Surrogate-model predictions

According to ML-estimated r2SCAN+rVV10, a Nb3Au(110)/CuGaS2(110) junction (remark: this method failed a lab check: work of separation) has a work of separation (WoS) of 2.86 J/m2.
According to ML-estimated r2SCAN+rVV10, Im-3m Li(110) on Pnma LaYO3(100) (remark: this method failed a lab check: work of separation) has a work of separation (WoS) of 1.11 J/m2.
At the ML-estimated r2SCAN+rVV10 level, the CuPd(110)–MgSiN2(100) interface (remark: this method failed its lab check) shows an interfacial cleavage energy of 2.11 J/m2.
According to ML-estimated r2SCAN+rVV10, the Fe(110)–Nb2O5(111) interface (remark: this method failed a lab check: a work of adhesion's change between two substrates) has an interfacial cleavage energy of 1.61 J/m2.
At the ML-estimated r2SCAN+rVV10 level, a TiSe2(0001)/AuSn(10-11) junction shows a work of separation (WoS) of 0.7 J/m2.
According to ML-estimated r2SCAN+rVV10, a DyCl3(021)/Cs2SnCl6(110) junction has a work of separation (WoS) of 0.17 J/m2.
According to ML-estimated r2SCAN+rVV10, Fd-3m MgCu2(110) on R-3c AlF3(01-12) (remark: this method failed a lab check: work of separation) has a work of separation (WoS) of 0.61 J/m2.
At the ML-estimated r2SCAN+rVV10 level, the Ir(111)–HfN(001) interface (remark: this method has passed no lab check, and failed one on pairs that react) shows an interfacial cleavage energy of 4.35 J/m2.
At the ML-estimated r2SCAN+rVV10 level, the Ir(111)–Ta-terminated Ta2N(10−11) interface (remark: this method has passed no lab check, and failed one on pairs that react) shows an interfacial cleavage energy of 5.74 J/m2.
At the ML-estimated r2SCAN+rVV10 level, a PdGe(011)/Ta4AlC3(0001) junction shows a work of separation (WoS) of 3.29 J/m2.
At the ML-estimated r2SCAN+rVV10 level, a NaInSe2(10-14)/WS2(0001) junction shows a work of separation (WoS) of 0.28 J/m2.
According to ML-estimated r2SCAN+rVV10, a Mo2GaC(0001)/Pd3S(111) junction has a work of separation (WoS) of 4.11 J/m2.